Estimated by a model fitted to DFT

Within ML-estimated HSE06, the first-neighbour pair formed by one Mg atom in place of a host Ga atom and substitutional P on the Ga site in wurtzite GaN [P63mc] is found to have a neutral complex dissociation energy of 3.77 eV.
A V_O vacancy beside La in place of one Hf atom in HfSiO4 [I41/amd] was studied in ML-HSE06, where its binding energy (Fermi level at the conduction band's bottom) equals -0.79 eV.
Within ML-estimated HSE06, the Sr_Al substitutional defect as a nearest neighbour of C on the Al sublattice in θ-Al2O3 is found to have a complex binding energy with E_F at the valence band's top of 0.58 eV.
Within surrogate HSE06, the B_Zr-Se_O pair in HfZrO4 [Pc] (an ordered alloy) is found to have a binding energy (positive if they attract) (B_Zr(+1) + Se_O(+6) → B_Zr–Se_O(+7)) of 4.6 eV.
P on Si's site next to Y on Si's site in zircon (ZrSiO4) was studied in ML-HSE06, where its binding energy (positive if they attract) (P_Si(+1) + Y_Si(0) → P_Si–Y_Si(+1)) equals 0.34 eV.
Within surrogate HSE06, a Zr atom occupying a Zn site beside Sc in place of one Zn atom in wurtzite ZnO is found to have a binding energy with the Fermi level at mid-gap of -0.84 eV.
Within ML-estimated hybrid DFT (HSE06), Na on Si's site next to vanadium (V, which isn't a vacancy) on Si's site in 4H-SiC [P63mc] is found to have an E$_{b}$ for (Na$_{Si}$–vanadium$_{Si}$)$^{3-}$ from Na$_{Si}^{3-}$ + vanadium$_{Si}^{0}$ (positive if bound) of 0.46 eV.
Ca on Hf's site next to interstitial vanadium (V, which isn't a vacancy) in monoclinic HfO2 [P21/c] was studied in ML-predicted HSE06, where its binding energy (positive if they attract) (Ca_Hf(-2) + vanadium_i(0) → Ca_Hf–vanadium_i(-2)) equals 0.4 eV.